ML estimates for real and hypothetical materials (not calculations):

Task: estimate the ML-r²SCAN+rVV10 result for I4_1/a BaMoO4(001) with a P6_3/mmc WB2(0001) overlayer.
Answer: interface dipole Δ 1.63 eV

Task: estimate the ML-r²SCAN+rVV10 result for Cmcm Sr3Sn2O7(100) with a Fd-3m Mg2GeO4(111) overlayer.
Answer: interface dipole Δ 1.89 eV

Task: estimate the ML-r²SCAN+rVV10 result for Ia-3 Sc2O3(110) on Pna21 ZnGeN2(010).
Answer: interface dipole Δ -1.86 eV

Task: estimate the ML-r²SCAN+rVV10 result for F-43m GaAs(100) with a Cmc2_1 Si2N2O(010) overlayer, lattice match 2.
Answer: interface dipole Δ 0.79 eV

Task: estimate the ML-r²SCAN+rVV10 result for I-42d CuInS2(101) with a C222_1 Y3TaO7(100) overlayer, lattice match 2.
Answer: interface dipole Δ -2.21 eV

Task: estimate the ML-r²SCAN+rVV10 result for P-4m2 Si3Ge(112) [diamond structure (110)] with a P4_2/mnm Bi2MgO6(110) overlayer.
Answer: interface dipole Δ 1.87 eV

Task: estimate the ML-r²SCAN+rVV10 result for P-43m Cu3TaS4(110) with an I4_1/a BaAu2O4(112) overlayer.
Answer: interface dipole Δ 0.36 eV

Q: What does ML-r²SCAN+rVV10 give for P6_3mc InN(10-10) with a P-62m CaAgP(10-10) overlayer?
A: The interface dipole Δ is -0.99 eV.

Q: What does ML-r²SCAN+rVV10 give for C2/c Ta2O5(100) with a P-6m2 NbN(10-10) overlayer?
A: The interface dipole Δ is -0.29 eV.

Task: estimate the ML-r²SCAN+rVV10 result for P-4m2 InGaP2(112) [zincblende (110)] with a F-43m SiC(110) overlayer.
Answer: interface dipole Δ 0.26 eV

Task: estimate the ML-r²SCAN+rVV10 result for Fm-3m Co2FeAl(100) on P63mc AlN(0001)A, fit 3.
Answer: interface dipole Δ -0.42 eV

Q: What does ML-r²SCAN+rVV10 give for Pnnm RuSb2(010) with a P-62m Pd2Si(0001) overlayer, lattice match 3?
A: The interface dipole Δ is -0.22 eV.

Task: estimate the ML-r²SCAN+rVV10 result for R-3c TeO3(01-12) with a Fm-3m Au(111) overlayer.
Answer: interface dipole Δ -2.91 eV

Task: estimate the ML-r²SCAN+rVV10 result for Pnma MoO3(100) with an I4/mmm CaO2(001) overlayer.
Answer: interface dipole Δ -1.20 eV

Q: What does ML-r²SCAN+rVV10 give for Fm-3m K2Te(110) with a P-3m1 PtS2(0001) overlayer, lattice match 2?
A: The interface dipole Δ is 1.22 eV.

Q: What does ML-r²SCAN+rVV10 give for R-3m RbNdS2(0001) with a Pnma YF3(101) overlayer?
A: The interface dipole Δ is 1.56 eV.

Task: estimate the ML-r²SCAN+rVV10 result for Fm-3m CdF2(110) with a C2/m Ga2O3(100) overlayer.
Answer: interface dipole Δ 0.85 eV

Task: estimate the ML-r²SCAN+rVV10 result for P6_3/mmc Mg3BN3(10-10) with a Fm-3m MgO(100) overlayer.
Answer: interface dipole Δ -0.41 eV

Task: estimate the ML-r²SCAN+rVV10 result for R-3m Bi(0001) on Pca21 PtGeSe(010).
Answer: interface dipole Δ -1.17 eV

Q: What does ML-r²SCAN+rVV10 give for P21/c La2Si2O7(001) on F-43m ScP(100)?
A: The interface dipole Δ is -0.75 eV.

Task: estimate the ML-r²SCAN+rVV10 result for Im-3 IrP3(100) on Pbca PdSe2(001).
Answer: interface dipole Δ 0.42 eV

Q: What does ML-r²SCAN+rVV10 give for Fm-3m NaF(100) with a Fm-3m NdSb(100) overlayer?
A: The interface dipole Δ is 1.86 eV.

Q: What does ML-r²SCAN+rVV10 give for P2/c Lu2MoO6(100) with an I4/mmm Ba2ZrO4(001) overlayer?
A: The interface dipole Δ is -1.64 eV.

Q: What does ML-r²SCAN+rVV10 give for Pm-3m Rb3TlO(110) with a Fm-3m K2Te(110) overlayer?
A: The interface dipole Δ is 1.13 eV.